We used a machine-learned model to estimate what the named method would give for every value below; these are not calculations or measurements. Some random noise has been added.

Checked the ML-estimated DFT-HSE06 total binding energy (fully separated minus clustered, neutral charge states throughout) for a vacancy whose nearest neighbours include two Al and two Mg in diamond cubic Si (Fd-3m, #227) and got about 5.6 eV.
The predicted E_bind for neutral pair from neutral constituents (> 0 is attractive) for the Ti–Cl complex (Ti_i–Cl_O) in beta-Ga2O3, using ML-estimated DFT-HSE06, is -2.1 eV.
For the Ga–Al complex ($\mathrm{Ga_{Ge}}$–$\mathrm{Al_{i}}$) in zinc-blende Si$_{0.5}$Ge$_{0.5}$ (alloy in an ordered configuration), the binding energy (positive if they attract) (between neutral defects) at the ML-estimated DFT-HSE06 level of theory is 1.4 eV.
Entry for an interface between amorphous Sc<sub>2</sub>O<sub>3</sub> and Si<sub>3</sub>Ge(001) containing the P_Si substitutional defect (remark: an idealized interface; a learned potential made the glass): ML-estimated DFT-r2SCAN segregation energy (minimum dopant energy over interface sites minus its energy within the semiconductor) = about -1.1 eV.
The ML-estimated DFT-HSE06 data give the binding energy (positive if they attract) (between neutral defects) for a rhenium–palladium defect pair (ReSi–PdSi) in Si-I as about 0.5 eV.
The interface segregation energy that ML-estimated DFT-r2SCAN assigns to Te substituting for Si placed at the amorphous Zr<sub>0.9</sub>Y<sub>0.1</sub>O<sub>1.95</sub>-on-Si(001) interface (remark: an idealized interface; a learned potential made the glass) is about -0.80 eV.
The work of separation (relaxed separated slabs minus the joined interface, per unit area, with the impurity on its preferred side) for K(110) on MgO(110) with 2.00 ML of F between them (remark: this method failed a lab check: a work of adhesion's change between two substrates), according to ML-estimated r2SCAN+rVV10, is 1.2 J m⁻².
The ML-estimated DFT-r2SCAN number for the segregation energy (energy change on moving the dopant from inside the semiconductor to its most stable interface site) of the Ag interstitial where Pt (fcc) meets Si(110) (remark: an idealized interface) is about -2.3 eV.
The value we adopt for the ML-estimated DFT-HSE06 pair binding energy for neutral pair from neutral constituents (positive means attraction) of Al on Ge's site next to Cd on Ge's site in zinc-blende SiGe (F-43m, an ordered alloy) is 0.7 eV.
The short answer is that the ML-estimated DFT-HSE06 pair binding energy (neutral pair from neutral constituents, energy cost of separating the pair) for the complex formed by a substitutional vanadium impurity at the Si site and a substitutional Zr impurity at the Ge site in zinc-blende Si₀.₅Ge₀.₅ (chemically ordered alloy) is about 2.33 eV.
For a system consisting of the Hf_Ti-Bi_O complex in anatase O2Ti, the ML-estimated DFT-HSE06 binding energy (positive if they attract) (between neutral defects) is -1.18 eV.
The value we adopt for the ML-estimated DFT-HSE06 pair binding energy for neutral defects (isolated defects minus complex) of a vacancy of Ge next to Mg on Si's site in zinc-blende SiGe (F-43m, an ordered alloy) is 2.2 eV.
Result for a single Sn atom replacing Si at the junction of ErAu and Si(111) (remark: an idealized interface), ML-estimated DFT-r2SCAN level, interface segregation energy (lowest-energy interface site minus semiconductor bulk site): -0.8 eV.
Evaluating the pair binding energy (positive = bound) for neutral pair from neutral constituents for the Zr_Ga-Ni_Ga associate in GaN with ML-estimated DFT-HSE06 gives 0.9 eV.
For the relaxed work of separation (cost per unit area of detaching the film, with the impurity on the more favourable face) for the Ru(0001)/baddeleyite-type ZrO<sub>2</sub>(-111) interface after the addition of F impurities at 1.1e15 cm⁻² (remark: this method failed a lab check: a work of adhesion's change between two substrates), the ML-estimated r2SCAN+rVV10 value is 1.5 J m⁻².
Based on ML-estimated DFT-r2SCAN, the segregation energy per atom (most stable interface position minus a position inside the semiconductor) for one As atom in place of a host Si atom at the interface of Si(001) with an overlayer of Ni<sub>3</sub>Sn<sub>4</sub> (remark: an idealized interface) is estimated at -1.04 eV.
The ML-estimated DFT-r2SCAN prediction for the interfacial work of separation of Rh(001) on tetragonal zirconia-type HfO<sub>2</sub>(001) with O at 3/4 monolayer coverage trapped beneath the film (remark: not checked against measurements) is 0.3 J m⁻².
Applied to an overlayer of Pt(001) on Li<sub>2</sub>O(110) with S impurities at 2.3e14 cm⁻² at the buried interface (remark: this method failed a lab check: a work of adhesion's change between two substrates), ML-estimated r2SCAN+rVV10 gives the relaxed adhesion energy (work per area to split the interface, minimized over which surface keeps the impurity) as 1.45 J m⁻².
